These calculated values have been blurred a little, so none is exact.

With exchange and correlation described by approximate r2SCAN, the E(impurity in Si0.75Ge0.25) − E(impurity in Si) for S in place of Ge or Si at the interface of Si0.75Ge0.25 on Si(110) (1.19×10¹⁴ per cm²) (remark: the alloy is an ordered stand-in) is -0.13 eV.
In the approximate HSE06 description of diffusion of interstitial Br in gallium monoarsenide (F-43m, zinc-blende, 1+ charge state), the migration energy (Em) for three-dimensional transport is 1.1 eV.
In the approximate HSE06 description of H_i–W_In in bixbyite diindium trioxide, the binding energy of the complex (neutral pair from neutral constituents, positive if bound) is -0.4 eV.
For In_Al or In_Ga at the Al0.5Ga0.5As/GaAs(001) interface (1.56×10¹⁴ per cm²), the approximate HSE06 dopant energy at the interface relative to that in bulk GaAs is about -0.1 eV.
Property: binding energy of the complex (neutral pair from neutral constituents, positive if bound); system: F_O–Al_Si in zircon-type ZrSiO4; approximate HSE06 value: 6.4 eV.
Method: approximate r2SCAN; property: migration energy (Em) for three-dimensional transport; structure: diffusion of interstitial Pd in scandium sesquioxide (Ia-3, bixbyite, 2+ charge state, unpaired electrons: 2) (remark: If the spin changes on the way, to 0 unpaired electrons, the barrier in r2SCAN could be as low as 1.37 eV; If the spin changes on the way, to 0 unpaired electrons, the barrier in HSE06 could be as low as 1.28 eV); value: 1.87 eV.
Turning to the diamond(111)–V2AlC interface (remark: this method failed its lab check), the approximate r2SCAN with HSE06 band edges ΦBn amounts to about 4.30 eV.
The short answer is that the approximate r2SCAN dopant segregation energy (interface minus Ge bulk) for Se_Ge or Se_Si at the Ge/Si(110) interface (1.59×10¹⁴ per cm²) is about 0.01 eV.
Note that the approximate PBE0 E(2-/3-) - E_VBM for V_B–Si_B in h-boron nitride (P63/mmc) (remark: Si_B–v_B(-3) may not be converged) is 5.85 eV.
If you need the E_CBM - E(2+/0) for H_i–Cl_Te in sphalerite-type cadmium(II) telluride, approximate HSE06 gives 0.73 eV.
Checked the approximate HSE06 dopant energy at the interface relative to that in bulk In0.5Al0.5As for Sb_As or Sb_P at the In0.5Al0.5As/InP(001) interface (1.43×10¹⁴ per cm²) and got -0.04 eV.
At the approximate r2SCAN+rVV10 level, the unrelaxed work of separation W_sep for monolayer PtSe2 on TiN(110) (remark: the sheet didn't stay whole) is 1.8 J/m^2.
Here the conduction-band offset (second layer minus the first layer) for Hg0.625Mg0.375Te/CdTe on CdTe(110) is given by approximate HSE06 with spin–orbit coupling as 0.27 eV.
This section concerns orthorhombic RuSb2(110) on cubic ZnSe(110), whose ideal work of separation (W_sep) in approximate r2SCAN+rVV10 is about 0.56 J/m^2.
The predicted unrelaxed work of separation for the interface between IrV and a-Al2O3 (remark: a learned potential made the glass), using approximate r2SCAN, is about 2.42 J/m^2.
The short answer is that the approximate HSE06 valence-band offset (Ge minus Si) for the Ge-on-Si(001) heterointerface is about 0.82 eV.
